Estimated by a model fitted to DFT

ML-HSE06 run on wurtzite AlN, In_Al-V_N complex (remark: shallow levels aren't counted) finished: transition level above valence band (+3/+2) = 0.52 eV
surrogate HSE06 run on zinc-blende GaAs (space group F-43m), O_As-Na_i complex (remark: shallow levels aren't counted) finished: thermodynamic +2/0 level above the valence band = 0.46 eV